Q: What does an ML model of a learned potential give for amorphous Si0.52Y0.39La0.09O0.955N0.537?
A: The density is 4.23 g/cm³.

Task: estimate the ML model of the study of adsorption in HSE06+D4 (starting from r2SCAN's structures) result for the (001) surface plane of BaO4Tl (space group No. 14).
Answer: adsorption energy E_ads of OH calculated using HSE06 with the D4 dispersion correction 1.41 eV

Q: What does ML-r2SCAN give for amorphous SiO2/HfO2 with an oxide layer of 75% La and 25% Nb (remark: a learned potential made the glass; this method failed a lab check; the HfO2 is largely crystalline)?
A: The shift in threshold voltage is -0.504 V.

Task: estimate the ML-LDA result for N2V2Zr3 (space group No. 167).
Answer: formation energy -1.19 eV per atom

Task: estimate the ML-HSE06 result for GeSi4C5 (space group I-4).
Answer: formation energy -0.13 eV per atom

Task: estimate the ML-r2SCAN result for magnesium in silver at 800 K.
Answer: Gibbs free energy of grain boundary segregation -0.13 eV

Q: What does ML-r2SCAN+rVV10 with HSE06 band edges give for HfSe2 monolayer in contact with Ni (111) (remark: this method failed a lab check)?
A: The n-type Schottky barrier height is 0.23 eV.

Task: estimate the ML-r2SCAN result for Ir3V on amorphous Al2O3 (remark: a learned potential made the glass; this method failed a lab check).
Answer: EWF 4.76 eV

Q: What does ML-r2SCAN+rVV10 give for Sb3SrTe6 (space group No. 11)?
A: The plasma frequency is 1.49 eV.

Q: What does ML-r2SCAN give for CdSb2 (space group No. 98)?
A: The modulus of rigidity is 16.0 GPa.

Q: What does ML-r2SCAN with HSE06 band edges give for Au on SiGe (110) (remark: this method failed a lab check)?
A: The n-type Schottky barrier height is 0.82 eV.

Q: What does ML-r2SCAN+rVV10 give for the (110) surface plane of GeN4SnZn2 (space group No. 33)?
A: The VBM depth below vacuum is 5.44 eV.